## amorphous SiSbSeS (atomic ratio Si:Sb:Se:S = 23:15:38:24)
ML-r2SCAN+D3 results
remark: a learned potential made the glass
estimated band gap Eg excluding band-tail states: 2.1 eV

## MgPtAs (P2₁3, no. 198), (100) face
ML-DFT-r2SCAN results
r²SCAN adsorption energy of OOH: 2.7 eV